A fitted model's guesses for materials that may not exist (not calculations).

Task: estimate the ML-HSE06 + spin-orbit coupling result for the Al$_{0.625}$Ga$_{0.375}$As$_{0.125}$Sb$_{0.875}$/AlSb heterojunction on a (001) InAs substrate (remark: this method failed a lab check).
Answer: conduction-band offset (AlSb minus Al$_{0.625}$Ga$_{0.375}$As$_{0.125}$Sb$_{0.875}$) -0.01 eV

Task: estimate the ML-HSE06 + spin-orbit coupling result for Ge0.875Sn0.125/Si0.34375Ge0.65625 on Si0.5Ge0.5(001) (remark: this method failed a lab check).
Answer: conduction-band offset (Si$_{0.34375}$Ge$_{0.65625}$ minus Ge$_{0.875}$Sn$_{0.125}$) 0.01 eV

Q: What does ML-HSE06 + spin-orbit coupling give for the Zn$_{0.625}$Cd$_{0.375}$Te/Hg$_{0.25}$Zn$_{0.75}$Te heterojunction on a (001) GaSb substrate (remark: this method failed a lab check)?
A: The conduction-band offset (Hg$_{0.25}$Zn$_{0.75}$Te minus Zn$_{0.625}$Cd$_{0.375}$Te) is -0.23 eV.

Task: estimate the ML-HSE06 + spin-orbit coupling result for In0.375Al0.625N/In0.3125Al0.625Ga0.0625N on AlN(0001) (remark: this method failed a lab check).
Answer: conduction-band offset (In$_{0.3125}$Al$_{0.625}$Ga$_{0.0625}$N minus In$_{0.375}$Al$_{0.625}$N) 0.15 eV

Task: estimate the ML-HSE06 + spin-orbit coupling result for In0.1875Al0.8125As/Si0.96875Ge0.03125 on AlAs0.75P0.25(001) (remark: this method failed a lab check).
Answer: conduction-band offset (Si$_{0.96875}$Ge$_{0.03125}$ minus In$_{0.1875}$Al$_{0.8125}$As) -0.57 eV

Task: estimate the ML-HSE06 + spin-orbit coupling result for the Hg$_{0.125}$Mg$_{0.875}$S/ZnSe$_{0.875}$Te$_{0.125}$ heterojunction on a (110) GaAs substrate (remark: this method failed a lab check).
Answer: conduction-band offset (ZnSe$_{0.875}$Te$_{0.125}$ minus Hg$_{0.125}$Mg$_{0.875}$S) 0.07 eV

Q: What does ML-HSE06 + spin-orbit coupling give for In0.5Ga0.5As0.5625P0.4375/In0.25Ga0.75As on In0.5625Al0.4375As(001) (remark: this method failed a lab check)?
A: The conduction-band offset (In$_{0.25}$Ga$_{0.75}$As minus In$_{0.5}$Ga$_{0.5}$As$_{0.5625}$P$_{0.4375}$) is -0.17 eV.

Task: estimate the ML-HSE06 + spin-orbit coupling result for the Hg$_{0.4375}$Cd$_{0.5625}$S/In$_{0.6875}$Al$_{0.3125}$As$_{0.6875}$P$_{0.3125}$ heterojunction on a (001) InP substrate (remark: this method failed a lab check).
Answer: conduction-band offset (In$_{0.6875}$Al$_{0.3125}$As$_{0.6875}$P$_{0.3125}$ minus Hg$_{0.4375}$Cd$_{0.5625}$S) 0.75 eV

Task: estimate the ML-HSE06 + spin-orbit coupling result for the In$_{0.0625}$Ga$_{0.9375}$N/In$_{0.125}$Al$_{0.5}$Ga$_{0.375}$N heterojunction on a (0001) GaN substrate (remark: this method failed a lab check).
Answer: conduction-band offset (In$_{0.125}$Al$_{0.5}$Ga$_{0.375}$N minus In$_{0.0625}$Ga$_{0.9375}$N) 0.36 eV

Task: estimate the ML-HSE06 + spin-orbit coupling result for the In$_{0.4375}$Ga$_{0.5625}$As$_{0.4375}$Sb$_{0.5625}$/AlAs$_{0.375}$Sb$_{0.625}$ heterojunction on a (110) AlAs$_{0.1875}$Sb$_{0.8125}$ substrate (remark: this method failed a lab check).
Answer: conduction-band offset (AlAs$_{0.375}$Sb$_{0.625}$ minus In$_{0.4375}$Ga$_{0.5625}$As$_{0.4375}$Sb$_{0.5625}$) 0.78 eV

Q: What does ML-HSE06 + spin-orbit coupling give for the Al$_{0.875}$Ga$_{0.125}$As/AlP$_{0.4375}$Sb$_{0.5625}$ heterojunction on a (001) GaAs substrate (remark: this method failed a lab check)?
A: The conduction-band offset (AlP$_{0.4375}$Sb$_{0.5625}$ minus Al$_{0.875}$Ga$_{0.125}$As) is -0.19 eV.

Q: What does ML-HSE06 + spin-orbit coupling give for the Al$_{0.125}$Ga$_{0.875}$As$_{0.5625}$Sb$_{0.4375}$/AlAs$_{0.125}$Sb$_{0.875}$ heterojunction on a (001) InP substrate (remark: this method failed a lab check)?
A: The conduction-band offset (AlAs$_{0.125}$Sb$_{0.875}$ minus Al$_{0.125}$Ga$_{0.875}$As$_{0.5625}$Sb$_{0.4375}$) is 0.31 eV.

Task: estimate the ML-HSE06 + spin-orbit coupling result for the GaAs$_{0.375}$Sb$_{0.625}$/AlP$_{0.4375}$Sb$_{0.5625}$ heterojunction on a (001) GaSb substrate (remark: this method failed a lab check).
Answer: conduction-band offset (AlP$_{0.4375}$Sb$_{0.5625}$ minus GaAs$_{0.375}$Sb$_{0.625}$) 0.32 eV

Q: What does ML-HSE06 + spin-orbit coupling give for the Ge/Zn$_{0.375}$Cd$_{0.625}$S heterojunction on a (001) Si$_{0.78125}$Ge$_{0.21875}$ substrate (remark: this method failed a lab check)?
A: The conduction-band offset (Zn$_{0.375}$Cd$_{0.625}$S minus Ge) is -0.38 eV.

Task: estimate the ML-HSE06 + spin-orbit coupling result for the Al$_{0.625}$Ga$_{0.375}$As/Al$_{0.1875}$Ga$_{0.8125}$As$_{0.9375}$Sb$_{0.0625}$ heterojunction on a (001) GaAs substrate (remark: this method failed a lab check).
Answer: conduction-band offset (Al$_{0.1875}$Ga$_{0.8125}$As$_{0.9375}$Sb$_{0.0625}$ minus Al$_{0.625}$Ga$_{0.375}$As) -0.19 eV

Q: What does ML-HSE06 + spin-orbit coupling give for In0.6875Ga0.3125As0.375P0.625/In0.4375Al0.5625As on InP(001) (remark: this method failed a lab check)?
A: The conduction-band offset (In$_{0.4375}$Al$_{0.5625}$As minus In$_{0.6875}$Ga$_{0.3125}$As$_{0.375}$P$_{0.625}$) is 0.42 eV.

Q: What does ML-HSE06 + spin-orbit coupling give for In0.0625Al0.5Ga0.4375As/In0.625Al0.375P on GaAs(001) (remark: this method failed a lab check)?
A: The conduction-band offset (In$_{0.625}$Al$_{0.375}$P minus In$_{0.0625}$Al$_{0.5}$Ga$_{0.4375}$As) is -0.09 eV.

Q: What does ML-HSE06 + spin-orbit coupling give for the InAs$_{0.5625}$P$_{0.4375}$/InAs$_{0.75}$P$_{0.25}$ heterojunction on a (001) InP$_{0.75}$Sb$_{0.25}$ substrate (remark: this method failed a lab check)?
A: The conduction-band offset (InAs$_{0.75}$P$_{0.25}$ minus InAs$_{0.5625}$P$_{0.4375}$) is -0.09 eV.

Q: What does ML-HSE06 + spin-orbit coupling give for the In$_{0.9375}$Ga$_{0.0625}$As/AlAs$_{0.25}$Sb$_{0.75}$ heterojunction on a (001) InP substrate (remark: this method failed a lab check)?
A: The conduction-band offset (AlAs$_{0.25}$Sb$_{0.75}$ minus In$_{0.9375}$Ga$_{0.0625}$As) is 1.06 eV.

Task: estimate the ML-HSE06 + spin-orbit coupling result for the In$_{0.0625}$Ga$_{0.9375}$P/In$_{0.1875}$Ga$_{0.8125}$P heterojunction on a (001) GaAs substrate (remark: this method failed a lab check).
Answer: conduction-band offset (In$_{0.1875}$Ga$_{0.8125}$P minus In$_{0.0625}$Ga$_{0.9375}$P) 0.13 eV

Q: What does ML-HSE06 + spin-orbit coupling give for the In$_{0.5625}$Al$_{0.4375}$As/In$_{0.875}$Ga$_{0.125}$As$_{0.8125}$Sb$_{0.1875}$ heterojunction on a (001) GaAs$_{0.375}$Sb$_{0.625}$ substrate (remark: this method failed a lab check)?
A: The conduction-band offset (In$_{0.875}$Ga$_{0.125}$As$_{0.8125}$Sb$_{0.1875}$ minus In$_{0.5625}$Al$_{0.4375}$As) is -0.54 eV.

Q: What does ML-HSE06 + spin-orbit coupling give for GaAs0.125Sb0.875/Al0.875Ga0.125As0.75Sb0.25 on InP(001) (remark: this method failed a lab check)?
A: The conduction-band offset (Al$_{0.875}$Ga$_{0.125}$As$_{0.75}$Sb$_{0.25}$ minus GaAs$_{0.125}$Sb$_{0.875}$) is -0.05 eV.

Q: What does ML-HSE06 + spin-orbit coupling give for the In$_{0.0625}$Al$_{0.4375}$Ga$_{0.5}$N/Al$_{0.75}$Ga$_{0.25}$N heterojunction on a (0001) GaN substrate (remark: this method failed a lab check)?
A: The conduction-band offset (Al$_{0.75}$Ga$_{0.25}$N minus In$_{0.0625}$Al$_{0.4375}$Ga$_{0.5}$N) is 0.62 eV.

Q: What does ML-HSE06 + spin-orbit coupling give for the GaAs$_{0.375}$Sb$_{0.625}$/AlAs heterojunction on a (110) InP substrate (remark: this method failed a lab check)?
A: The conduction-band offset (AlAs minus GaAs$_{0.375}$Sb$_{0.625}$) is 0.12 eV.